Estimates, from a fitted model

# ML-estimated thermal conductivity [W/m·K]; ML-estimated shear modulus [gigapascals]; ML-estimated formation enthalpy per atom [eV atom⁻¹]; ML-estimated volume per atom [Å³]
ZnBr (space group No. 216) = 2.82 8.8 -0.93 28
Na2GeAs2 (space group Ibam) = 1.94 12.8 -0.38 25
CuGaSe0.28Te1.72 = 3.32 25.8 -0.39 26
Li0.6Ge0.2Sn1.8S2 = 0.77 15.4 -0.63 24
FeHf2LiO6 = 4.12 80 -3.03 11.0
Li0.7Ag0.3InSe2 (space group No. 33) = 1.43 15.2 -0.81 26
Bi2Na5BSe4S3 = 0.54 11.9 -0.82 24
NiDyP (space group No. 194) = 15.1 62 -1.26 16.8